ML estimates for known or invented materials

Crystal; Symmetry; System; Functional; Result
LaIn3Ge3Se3S9; R3c; temperature: 300; ML-r²SCAN; average lattice thermal conductivity κL at 300 K without isotope scattering (Boltzmann transport equation, r2SCAN) 0.60 W m⁻¹ K⁻¹
Ag4TiS4; I-42m; T = 300 K; ML-r2SCAN+rVV10; phonon thermal conductivity of the isotopically pure crystal 0.45 W m⁻¹ K⁻¹
CaHgTi2O6; Pmc21; T = 300 K; ML-r²SCAN; phonon thermal conductivity of the isotopically pure crystal 2.29 W m⁻¹ K⁻¹
cesium gadolinium sulfate; P-3; -; ML-r²SCAN; average lattice thermal conductivity κL at 300 K without isotope scattering (Boltzmann transport equation, r2SCAN) 0.92 W m⁻¹ K⁻¹
BeTiN2; I-42d; -; ML-r²SCAN; average lattice thermal conductivity κL at 300 K without isotope scattering (Boltzmann transport equation, r2SCAN) 47 W m⁻¹ K⁻¹
YAlGa2S6; C2; -; ML-r²SCAN; average lattice thermal conductivity κL at 300 K without isotope scattering (Boltzmann transport equation, r2SCAN) 2.91 W m⁻¹ K⁻¹
magnesium orthogermanate; C2/m; -; ML-r²SCAN; average lattice thermal conductivity κL at 300 K without isotope scattering (Boltzmann transport equation, r2SCAN) 13.4 W m⁻¹ K⁻¹
AGSe; I-42d; -; ML-r²SCAN; average lattice thermal conductivity κL at 300 K without isotope scattering (Boltzmann transport equation, r2SCAN) 0.76 W m⁻¹ K⁻¹
Mg16B144PN15; R3m; at 300 K; ML-r²SCAN; phonon thermal conductivity of the isotopically pure crystal 10.4 W m⁻¹ K⁻¹
Tl2Sn2Te3; R-3m; at 300 K; ML-r2SCAN+rVV10; phonon thermal conductivity of the isotopically pure crystal 0.67 W m⁻¹ K⁻¹
La2Ag2S3Se; Cm; at 300 K; ML-r2SCAN+rVV10; phonon thermal conductivity of the isotopically pure crystal 1.19 W m⁻¹ K⁻¹
Li2Hf2Ti2Ge2S17; Imm2; T = 300 K; ML-r2SCAN+rVV10; phonon thermal conductivity of the isotopically pure crystal 1.93 W m⁻¹ K⁻¹
Mg2HgCdO4; I-42m; -; ML-r²SCAN; average lattice thermal conductivity κL at 300 K without isotope scattering (Boltzmann transport equation, r2SCAN) 5.9 W m⁻¹ K⁻¹
PbNd3Ge3SbO14; P3121; temperature: 300; ML-r²SCAN; average lattice thermal conductivity κL at 300 K without isotope scattering (Boltzmann transport equation, r2SCAN) 1.07 W m⁻¹ K⁻¹
NaNiVO4; R-3; T = 300 K; ML-r2SCAN+U; phonon thermal conductivity of the isotopically pure crystal 3.07 W m⁻¹ K⁻¹
Ge15TiO17; Pmm2; at 300 K; ML-r2SCAN+rVV10; phonon thermal conductivity of the isotopically pure crystal 6.4 W m⁻¹ K⁻¹
Ag2AuGe2Sn3P6; I-42m; temperature: 300; ML-r²SCAN; average lattice thermal conductivity κL at 300 K without isotope scattering (Boltzmann transport equation, r2SCAN) 0.57 W m⁻¹ K⁻¹
Sr3Al5Ga3SO18; P-1; -; ML-r²SCAN; average lattice thermal conductivity κL at 300 K without isotope scattering (Boltzmann transport equation, r2SCAN) 2.21 W m⁻¹ K⁻¹
SrYCr2InO7; R-3; T = 300 K; ML-r2SCAN+U; phonon thermal conductivity of the isotopically pure crystal 3.3 W m⁻¹ K⁻¹
Sr2SiO3H2; I4/m; -; ML-r²SCAN; average lattice thermal conductivity κL at 300 K without isotope scattering (Boltzmann transport equation, r2SCAN) 2.54 W m⁻¹ K⁻¹
Ba2TeF2; I4/mmm; T = 300 K; ML-r²SCAN; phonon thermal conductivity of the isotopically pure crystal 3.7 W m⁻¹ K⁻¹
Sr3Si6O9N4; P3; at 300 K; ML-r²SCAN; phonon thermal conductivity of the isotopically pure crystal 2.09 W m⁻¹ K⁻¹
GeSi4H2; P3m1; T = 300 K; ML-r²SCAN; phonon thermal conductivity of the isotopically pure crystal 27.2 W m⁻¹ K⁻¹
Mg2HfTe4; C2/m; at 300 K; ML-r2SCAN+rVV10; phonon thermal conductivity of the isotopically pure crystal 1.77 W m⁻¹ K⁻¹